Approximate values: calculated results with some random noise added.

We consider F on O's site next to Y on Hf's site in HfO2 (Pca21), for which the approximate r²SCAN metastable ε(-/0) − Ev is 5.29 eV.
As for nitrogen hopping between interstitial positions in zircon-type HfSiO₄ (3+ charge state), the 3D migration barrier with approximate r²SCAN comes out at 2.10 eV.
Within approximate r2SCAN+rVV10 with HSE06 band edges, the electron barrier from GaS into Bi₂Se₃ for the Bi₂Se₃/GaS vdW heterojunction comes to about -1.77 eV.
What does approximate r2SCAN+rVV10 with HSE06 band edges give for the electron barrier from Rh₂S₃ into CdSiAs₂ of the tetragonal CdSiAs₂ (101)/orthorhombic Rh₂S₃ (100) heterointerface? 0.30 eV.
